Machine-learning estimates for real and hypothetical materials (not calculations):

formula  space group  case  method  remark  result
F-43m ZnSe(110) on Pnma Mg2SiO4(100)  -  -  ML-r²SCAN+rVV10  this method failed a lab check  interface separation energy 0.58 J/m^2
Si0.21875Ge0.78125/Si0.125Ge0.875 on Ge(001)  -  -  ML-HSE06 + SOC  this method failed a lab check  conduction-band edge of Si0.125Ge0.875 above that of Si0.21875Ge0.78125 0.05 eV
Pd3B on BeTe(110)  -  -  ML-r²SCAN with HSE06 band edges  this method failed a lab check  n-type Schottky barrier height 1.73 eV
K5Ba  Cmmm, No. 65  neutral barium vacancy, under barium-rich conditions  ML-r2SCAN meta-GGA  -  defect formation enthalpy ΔH_f 0.56 eV
BaCaBe3F10 (100) surface  P2_1/c, No. 14  from the bulk band edges  ML-r2SCAN meta-GGA  -  E_vac − E_VBM 9.26 eV
Cs2SiH6 (111) surface  Fm-3m, No. 225  from the bulk band edges  ML-r2SCAN meta-GGA  -  E_vac − E_VBM 3.81 eV
Ba3Sn2Sb4  P2_1/c, No. 14  antimony vacancy  ML-DD-RSH-CAM  further charges may be stable  (1+/0) defect level above the top of the valence band 0.86 eV
Ga (010) deposited on spinel-structured MgGa2O4 (001)  -  -  ML-r²SCAN+rVV10  this method failed a lab check  work of interfacial separation per unit area 0.59 J/m^2
Sr3In5  Cmcm  -  ML-r2SCAN meta-GGA  -  bulk resistivity at room temperature 40.7 μΩ-cm
Ti3Si2  P4/mbm  (201) surface  ML-r2SCAN meta-GGA  -  E_vac − E_F 4.32 eV
CsHf2Br9  Pmmn, No. 59  -  ML-r²SCAN+rVV10  -  electron band mass 2.8 mₑ
Bi2In4S9 (100)/Si (100) heterointerface, lattice match 2  -  -  ML-r²SCAN+rVV10 with HSE06 band edges  -  valence-band edge of Bi2In4S9 above that of Si -1.50 eV
LaSnO3  Pnma, No. 62  -  ML-r2SCAN meta-GGA  -  ε(0) 25.6
ordered Ga0.25Al0.75P  P-43m, No. 215  aluminum-site silicon  an ML model of the study of a defect (r²SCAN, against HSE06's band edges, with one trapped carrier's self-interaction removed)  further charges may be stable  E_f(defect) at E_F = (E_V + E_C)/2 for the most favorable chemical potentials -0.09 eV
DyPt2Ga (101) surface  Pnma, No. 62  -  ML-r2SCAN meta-GGA  -  E_vac − E_F 3.31 eV
TiVB  Pnma, No. 62  -  ML-r2SCAN meta-GGA  -  compression modulus 199 GPa
HfGeS3  Pnma  -  ML-r2SCAN meta-GGA  -  enthalpy of formation -1.19 eV atom⁻¹
amorphous Hf89La6Pb5 oxide  -  -  ML-r²SCAN+rVV10  a learned potential made the glass  mass density 9.23 g/cc
β-(InxGa1−x)2O3 (x = 0.125)/β-(AlxGa1−x)2O3 (x = 0.75) interface (substrate: β-Al1.25In0.25Ga0.5O3(−201))  -  -  an ML model of a dielectric-dependent hybrid + SOC  this method failed a lab check  conduction-band edge of β-Al1.5Ga0.5O3 above that of β-In0.25Ga1.75O3 1.31 eV
SrGd2MnZn2O8  C2/m  (100) surface, from the bulk band edges  ML-HSE06 hybrid DFT  -  E_vac − E_VBM 5.82 eV
Ac3WO6Br3  P6_3/m, No. 176  temp. 300 K  ML-r2SCAN meta-GGA  -  monoisotopic lattice thermal conductivity 2.58 W m⁻¹ K⁻¹
Ba3In4Ga2Fe3As7 (100) surface  C2/m, No. 12  -  ML-r2SCAN meta-GGA  -  E_vac − E_F 3.72 eV
W0.53Si0.3Ti0.17O2.53 glass  -  -  ML-r²SCAN+rVV10  a learned potential made the glass  ΔE_f -2.55 eV atom⁻¹
Zn2BPN4  P21/c  (120) surface  ML-r2SCAN meta-GGA  -  surface energy σ 1.26 J/m^2
Si23Te64Zn13 glass  -  -  ML-r²SCAN+rVV10  a learned potential made the glass  mass density 4.64 g/cc
La2Ti3Ni  R-3m, No. 166  -  ML-r2SCAN meta-GGA  -  shear modulus G 25.2 GPa
SrZnAs2O7  P2_1/c, No. 14  -  ML-r2SCAN meta-GGA  -  shear modulus G 34.5 GPa
Fe14Hf10Ti76 glass  -  -  ML-r2SCAN meta-GGA  a learned potential made the glass  ΔE_f 0.07 eV atom⁻¹
Ti3Nb2MoB4 (112) surface  P2/m, No. 10  -  an ML model of the study of adsorption in HSE06+D4 (starting from r²SCAN's structures)  -  N adsorption energy (HSE06+D4) -2.84 eV
Cr2Co3Ni3  Pmmm, No. 47  -  ML-r2SCAN meta-GGA  -  enthalpy of formation 0.07 eV atom⁻¹
Mo4O3H (10-11) surface  P6_3/mmc, No. 194  -  ML-DFT (PBEsol)  -  surface energy σ 1.95 J/m^2
amorphous As16Ge36Ga10S38  -  -  ML-r²SCAN+D3  a learned potential made the glass  predicted band gap (tail states excluded) 1.51 eV